Estimates, from a fitted model

Columns: ML-estimated elastic stiffness constant C13 [GPa]; ML-estimated volume per atom [Å³]; ML-estimated linear thermal expansion coefficient [10⁻⁶/K]; ML-estimated thermal conductivity [W/(m K)]
F₂: 2.7 15.15 44 2.33
Nb₀.₈₅Ta₀.₁₅ (P6₃/mmc): 140 18.08 7.3 41.2
Zn₂As: 50 19.16 17 8.8
Pr₂N₃: 78 15.88 12 3.65
GdHg2Cl5: 20 26.8 30 0.60
ScP₀.₀₅V₀.₉₅O₄: 100 11.82 6.7 5.8
K₃Ta₆Pr₃BeO₂₂: 60 13.95 9 1.45
Mg₀.₉₈Ge₀.₀₂O₂H₂: 9 8.26 14 14.5